Neural-network predictions (not first-principles results):

ML-r2SCAN+U run on MgV2O4 (P21/c), Mg and V on each other's sites, charge: 0 finished: defect formation energy E_form of a closely spaced antisite pair = 0.84 eV
ML-r2SCAN+U run on GdNi₂InAs₂O₁₀ (P2₁/m, #11), Gd_Ni + Ni_Gd antisite pair, charge: 0 finished: defect formation energy E_form of a closely spaced antisite pair = 1.85 eV
ML-r2SCAN run on Sc4AgIn3 (P4/mmm), Ag and Sc on each other's sites, charge: 0 finished: defect formation energy E_form of a closely spaced antisite pair = 0.88 eV
ML-r2SCAN run on NbVRh₂ (P4/mmm, #123), Rh–V antisite pair, charge: 0 finished: defect formation energy E_form of a closely spaced antisite pair = 0.80 eV